an ML model of a dielectric-dependent hybrid + SOC gives KNbO3/SrGeO3, pseudomorphic on BiScO3(001) (remark: this method failed a lab check) a hole barrier from the first layer into the second of -0.09 eV.

an ML model of a dielectric-dependent hybrid + SOC gives β-(AlxGa1−x)2O3 (x = 0.375)/β-Al0.75In0.5Ga0.75O3, pseudomorphic on β-In0.25Ga1.75O3(010) (remark: this method failed a lab check) a hole barrier from the first layer into the second of 0.03 eV.

an ML model of a dielectric-dependent hybrid + SOC predicts that NaTaO3/BaxPb1−xHfO3 (x = 0.5), pseudomorphic on NdScO3(001) (remark: this method failed a lab check) has a hole barrier from the first layer into the second of -0.62 eV.

an ML model of a dielectric-dependent hybrid + SOC predicts that LaAl0.5Y0.5O3/PbZr0.5Hf0.5O3 on YScO3(001) (remark: this method failed a lab check) has a hole barrier from the first layer into the second of -0.82 eV.

an ML model of a dielectric-dependent hybrid + SOC gives β-AlInxGa1−xO3 (x = 0.5)/β-AlGaO3, pseudomorphic on β-Al0.25Ga1.75O3(001) (remark: this method failed a lab check) a hole barrier from the first layer into the second of 0.21 eV.

an ML model of a dielectric-dependent hybrid + SOC gives BaSnO3/AgNbO3, pseudomorphic on SrHf0.25Ti0.75O3(001) (remark: this method failed a lab check) a hole barrier from the first layer into the second of -1.37 eV.

an ML model of a dielectric-dependent hybrid + SOC gives NaxAg1−xNbO3 (x = 0.5)/BaxPb1−xTiO3 (x = 0.5), pseudomorphic on SrHf0.75Ti0.25O3(001) (remark: this method failed a lab check) a hole barrier from the first layer into the second of -0.23 eV.

an ML model of a dielectric-dependent hybrid + SOC gives NaSbO3/Ba0.5Sr0.5Ti0.25Ge0.75O3, pseudomorphic on KNbO3(001) (remark: this method failed a lab check) a hole barrier from the first layer into the second of -0.84 eV.

an ML model of a dielectric-dependent hybrid + SOC predicts that PbTiO3/Y0.5Bi0.5GaO3 on NaTaO3(001) (remark: this method failed a lab check) has a hole barrier from the first layer into the second of 0.27 eV.

an ML model of a dielectric-dependent hybrid + SOC gives β-Al0.5In0.25Ga1.25O3/β-Al1.25Ga0.75O3 on β-Al0.25Ga1.75O3(010) (remark: this method failed a lab check) a hole barrier from the first layer into the second of 0.17 eV.

an ML model of a dielectric-dependent hybrid + SOC gives β-Al0.25In0.25Ga1.5O3/β-In0.5Ga1.5O3 on β-Ga2O3(−201) (remark: this method failed a lab check) a hole barrier from the first layer into the second of -0.21 eV.

an ML model of a dielectric-dependent hybrid + SOC predicts that NaNbO3/PbTiO3 on BiAl0.25Sc0.75O3(001) (remark: this method failed a lab check) has a hole barrier from the first layer into the second of -1.12 eV.

an ML model of a dielectric-dependent hybrid + SOC gives LaGaO3/BiAlxSc1−xO3 (x = 0.25), pseudomorphic on KNbO3(001) (remark: this method failed a lab check) a hole barrier from the first layer into the second of -0.92 eV.

an ML model of a dielectric-dependent hybrid + SOC predicts that Ba0.5Pb0.5Hf0.5Ti0.5O3/Sr0.5Ca0.5Sn0.25Ti0.75O3, pseudomorphic on SrTiO3(001) (remark: this method failed a lab check) has a hole barrier from the first layer into the second of 0.90 eV.

an ML model of a dielectric-dependent hybrid + SOC gives β-(AlxGa1−x)2O3 (x = 0.375)/β-AlInxGa1−xO3 (x = 0.5), pseudomorphic on β-Al0.75In0.5Ga0.75O3(010) (remark: this method failed a lab check) a hole barrier from the first layer into the second of 0.12 eV.

an ML model of a dielectric-dependent hybrid + SOC gives CaZrxSn1−xO3 (x = 0.5)/SrHfxSn1−xO3 (x = 0.5), pseudomorphic on K0.5Na0.5TaO3(001) (remark: this method failed a lab check) a hole barrier from the first layer into the second of 0.02 eV.

an ML model of a dielectric-dependent hybrid + SOC gives β-Al0.75In0.5Ga0.75O3/β-AlGaO3, pseudomorphic on β-In0.25Ga1.75O3(010) (remark: this method failed a lab check) a hole barrier from the first layer into the second of 0.01 eV.

an ML model of a dielectric-dependent hybrid + SOC gives AgTaO3/NaNbO3, pseudomorphic on SrTiO3(001) (remark: this method failed a lab check) a hole barrier from the first layer into the second of 0.72 eV.

an ML model of a dielectric-dependent hybrid + SOC predicts that BaxSr1−xHfO3 (x = 0.5)/PbTiO3, pseudomorphic on La0.5Bi0.5In0.5Y0.5O3(001) (remark: this method failed a lab check) has a hole barrier from the first layer into the second of -1.38 eV.

an ML model of a dielectric-dependent hybrid + SOC predicts that β-(AlxGa1−x)2O3 (x = 0.25)/β-Al0.5In0.25Ga1.25O3, pseudomorphic on β-Al0.25Ga1.75O3(−201) (remark: this method failed a lab check) has a hole barrier from the first layer into the second of -0.19 eV.

an ML model of a dielectric-dependent hybrid + SOC predicts that SrZrxTi1−xO3 (x = 0.25)/SrHfO3, pseudomorphic on BaTiO3(001) (remark: this method failed a lab check) has a hole barrier from the first layer into the second of 0.59 eV.

an ML model of a dielectric-dependent hybrid + SOC gives β-(AlxGa1−x)2O3 (x = 0.625)/β-(AlxIn1−x)2O3 (x = 0.75), pseudomorphic on β-Ga2O3(001) (remark: this method failed a lab check) a hole barrier from the first layer into the second of 0.05 eV.

an ML model of a dielectric-dependent hybrid + SOC gives SrTixGe1−xO3 (x = 0.25)/AgTaO3, pseudomorphic on CaZr0.5Ge0.5O3(001) (remark: this method failed a lab check) a hole barrier from the first layer into the second of -0.67 eV.

an ML model of a dielectric-dependent hybrid + SOC predicts that BiAlxSc1−xO3 (x = 0.75)/CaSnxGe1−xO3 (x = 0.75), pseudomorphic on LSAT(001) (remark: this method failed a lab check) has a hole barrier from the first layer into the second of 1.47 eV.

an ML model of a dielectric-dependent hybrid + SOC predicts that AgSbO3/Ba0.5Pb0.5TiO3 on SrTiO3(001) (remark: this method failed a lab check) has a hole barrier from the first layer into the second of -0.43 eV.

an ML model of a dielectric-dependent hybrid + SOC gives SrSnO3/BiGa0.5Lu0.5O3 on Sr0.5Pb0.5Hf0.75Ge0.25O3(001) (remark: this method failed a lab check) a hole barrier from the first layer into the second of -1.51 eV.

an ML model of a dielectric-dependent hybrid + SOC gives β-Al0.25In0.5Ga1.25O3/β-AlxIn1−xGaO3 (x = 0.5), pseudomorphic on β-Al0.75Ga1.25O3(001) (remark: this method failed a lab check) a hole barrier from the first layer into the second of -0.04 eV.

an ML model of a dielectric-dependent hybrid + SOC gives KTaxNb1−xO3 (x = 0.75)/LaxBi1−xScO3 (x = 0.5), pseudomorphic on CaZr0.5Ge0.5O3(001) (remark: this method failed a lab check) a hole barrier from the first layer into the second of -1.17 eV.

an ML model of a dielectric-dependent hybrid + SOC predicts that Ba0.5Pb0.5SnO3/SrHfO3 on CaHfO3(001) (remark: this method failed a lab check) has a hole barrier from the first layer into the second of 0.46 eV.

an ML model of a dielectric-dependent hybrid + SOC gives BaxSr1−xHfO3 (x = 0.5)/SrxPb1−xZrO3 (x = 0.5), pseudomorphic on SrZrO3(001) (remark: this method failed a lab check) a hole barrier from the first layer into the second of -1.24 eV.

an ML model of a dielectric-dependent hybrid + SOC predicts that PbHfO3/SrxPb1−xHfO3 (x = 0.5), pseudomorphic on SrZrO3(001) (remark: this method failed a lab check) has a hole barrier from the first layer into the second of 0.06 eV.

an ML model of a dielectric-dependent hybrid + SOC gives PbSnO3/SrZrxHf1−xO3 (x = 0.75), pseudomorphic on BaSnO3(001) (remark: this method failed a lab check) a hole barrier from the first layer into the second of 0.91 eV.